Approximate values: calculated results with some random noise added.

Within the approximate DFT-r2SCAN approximation, the minimum energy found with respect to the nearest pair for charge 0 and defect–defect distance 4.87 Å for the In_Hf-F_O complex in monoclinic HfO2 (P2_1/c, No. 14) takes the value about 0.33 eV.
If you need the minimum energy found with respect to the nearest pair for charge -2 and defect–defect distance 4.01 Å for the N_O-Al_Si complex in zircon-type ZrSiO4, approximate DFT-r2SCAN gives -0.6 eV.
Modelling the Ta_Hf-C_O complex in o-HfO2 (Pca2_1, No. 29) with approximate DFT-r2SCAN, one finds that the minimum energy found with respect to the nearest pair for charge -1 and defect–defect distance 4.0 Å is about 0.92 eV.
In the case of the Nb_Hf-La_Hf complex in m-HfO2, the minimum energy found with respect to the nearest pair for charge 0 and defect–defect distance 4.54 Å from approximate DFT-r2SCAN is 0.44 eV.
The table lists the approximate DFT-r2SCAN minimum energy found with respect to the nearest pair for charge +1 and defect–defect distance 4.35 Å for the Si_Hf-F_O complex in HfSiO4 (I4_1/amd, No. 141) as 0.95 eV.
The approximate DFT-r2SCAN minimum energy found with respect to the nearest pair for charge -3 and defect–defect distance 4.59 Å for the Sr_Hf-N_O complex in o-HfO2 (Pca2_1, No. 29) is -0.5 eV.
For Ca on Al's site next to N on O's site in alpha-Al2O3 (R-3c), the approximate DFT-r2SCAN minimum energy found with respect to the nearest pair for charge -2 and defect–defect distance 3.43 Å is -0.95 eV.
